Machine-learning estimates, not calculations

We ran ML-predicted r2SCAN+rVV10 on rhombohedral LaCuO3(11-20) grown on cubic ScB12(110) and found that its work per unit area to separate the interface into two free surfaces is 4.6 J/m^2.
When tetragonal Pd4Se(001) grown on rhombohedral Ti2O3(01-12) is calculated with ML-predicted r2SCAN+rVV10, the work per unit area to separate the interface into two free surfaces is 2.5 J/m^2.
When bcc Cr(111) grown on cubic LaMg2(111) is calculated with ML-predicted r2SCAN+rVV10, the work per unit area to separate the interface into two free surfaces is 2.4 J/m^2.
When hexagonal La(0001) grown on cubic ZnS(111)B is calculated with ML-predicted r2SCAN+rVV10 (remark: this method failed a lab check: work of separation), the work per unit area to separate the interface into two free surfaces is 1.99 J/m^2.
We ran ML-predicted r2SCAN+rVV10 on hexagonal PtSb(10-10) grown on rhombohedral AlF3(11-20) (remark: this method failed a lab check: work of separation) and found that its work per unit area to separate the interface into two free surfaces is 0.31 J/m^2.
When Pnma Co2Si(001) on P63/mmc Cr2AlC(0001) is calculated with ML-predicted r2SCAN+rVV10, the work per unit area to separate the interface into two free surfaces is 5.03 J/m^2.
We ran ML-predicted r2SCAN+rVV10 on bcc Ta(110) grown on TaN(10-10) [P-62m] and found that its work per unit area to separate the interface into two free surfaces is 5.37 J/m^2.
When tetragonal Hf5Te4(100) grown on bcc Na(111) is calculated with ML-predicted r2SCAN+rVV10, the work per unit area to separate the interface into two free surfaces is 0.48 J/m^2.
We ran ML-predicted r2SCAN+rVV10 on a Mg(0001) coating on Sr-terminated SrHfO3(101) (remark: this method failed a lab check: a work of adhesion's change between two substrates) and found that its reversible work per unit area to separate the interface into two free surfaces is 0.75 J/m^2.
When bcc V(110) grown on rhombohedral RhF3(10-14) is calculated with ML-predicted r2SCAN+rVV10 (remark: this method failed a lab check: work of separation), the work per unit area to separate the interface into two free surfaces is 5.72 J/m^2.
We ran ML-predicted r2SCAN+rVV10 on Pm-3m MgAg(100) on P41212 TeO2(101) (remark: this method failed a lab check: work of separation) and found that its work per unit area to separate the interface into two free surfaces is 2.6 J/m^2.
We ran ML-predicted r2SCAN+rVV10 on Im-3m Mo(110) on Fm-3m SrF2(111) (remark: this method failed a lab check: work of separation) and found that its work per unit area to separate the interface into two free surfaces is 0.58 J/m^2.
When body-centered tetragonal In(101) grown on cubic GaN(110) is calculated with ML-predicted r2SCAN+rVV10 (remark: this method failed a lab check: work of separation), the work per unit area to separate the interface into two free surfaces is 1.28 J/m^2.
We ran ML-predicted r2SCAN+rVV10 on cubic SiC2N4(100) grown on tetragonal Ag2BaGeS4(001) and found that its work per unit area to separate the interface into two free surfaces is 0.71 J/m^2.
We ran ML-predicted r2SCAN+rVV10 on monoclinic Nb2Se3(10-1) grown on B20 PdGa(110) and found that its work per unit area to separate the interface into two free surfaces is 0.98 J/m^2.
We ran ML-predicted r2SCAN+rVV10 on tetragonal BaO2(110) grown on cubic PbSe(110) and found that its work per unit area to separate the interface into two free surfaces is 0.48 J/m^2.
We ran ML-predicted r2SCAN+rVV10 on I41/amd ZrSiO4(110) on Pm-3m RbHgF3(100) and found that its work per unit area to separate the interface into two free surfaces is 1.74 J/m^2.
When cubic TaIr3(110) grown on orthorhombic HfSi(001) is calculated with ML-predicted r2SCAN+rVV10, the work per unit area to separate the interface into two free surfaces is 4.47 J/m^2.
We ran ML-predicted r2SCAN+rVV10 on tetragonal CuAl2(110) grown on hexagonal La(0001) and found that its work per unit area to separate the interface into two free surfaces is 2.59 J/m^2.
We ran ML-predicted r2SCAN+rVV10 on Fm-3m Ni(111) on I41/amd MoB(001) and found that its work per unit area to separate the interface into two free surfaces is 5.57 J/m^2.
We ran ML-predicted r2SCAN+rVV10 on Fm-3m TaN(100) on Cc Ga2S3(010) (remark: this method failed a lab check: work of separation) and found that its work per unit area to separate the interface into two free surfaces is 1.09 J/m^2.
When cubic BaMoO3(100) grown on tetragonal Zr3Te(100) is calculated with ML-predicted r2SCAN+rVV10, the work per unit area to separate the interface into two free surfaces is 3.09 J/m^2.
When tetragonal AlGaAs2(100) [zincblende (110)] grown on monoclinic LaTaO4(100) is calculated with ML-predicted r2SCAN+rVV10, the work per unit area to separate the interface into two free surfaces is 1.25 J/m^2.
We ran ML-predicted r2SCAN+rVV10 on cubic ZrIr3(100) grown on fcc Pd(111) and found that its work per unit area to separate the interface into two free surfaces is 4.9 J/m^2.
We ran ML-predicted r2SCAN+rVV10 on tetragonal MoO2(001) grown on orthorhombic Ni3B(001) and found that its work per unit area to separate the interface into two free surfaces is 2.47 J/m^2.
When TaN(11-20) [P-6m2] grown on rhombohedral Al6Ge5(10-11) is calculated with ML-predicted r2SCAN+rVV10 (remark: this method failed a lab check: work of separation), the work per unit area to separate the interface into two free surfaces is 3.25 J/m^2.
We ran ML-predicted r2SCAN+rVV10 on rhombohedral Ga2O3(0001) grown on hexagonal SrIn2P2(0001) and found that its work per unit area to separate the interface into two free surfaces is 1.25 J/m^2.
We ran ML-predicted r2SCAN+rVV10 on a Rh(111) coating on MgO(001) (remark: this method failed a lab check: a work of adhesion's change between two substrates) and found that its reversible work per unit area to separate the interface into two free surfaces is 1.07 J/m^2.
We ran ML-predicted r2SCAN+rVV10 on monoclinic ZnWO4(010) grown on orthorhombic Si2CN4(100) and found that its work per unit area to separate the interface into two free surfaces is 1.47 J/m^2.
When Pm-3m PdCu3(100) on Im-3m Mo(110) is calculated with ML-predicted r2SCAN+rVV10, the work per unit area to separate the interface into two free surfaces is 4.15 J/m^2.
We ran ML-predicted r2SCAN+rVV10 on P63/mmc BN(0001) on P-421m BaTe3(100) and found that its work per unit area to separate the interface into two free surfaces is 0.2 J/m^2.
We ran ML-predicted r2SCAN+rVV10 on fcc Rh(100) grown on monoclinic Co2Al9(001) and found that its work per unit area to separate the interface into two free surfaces is 5.51 J/m^2.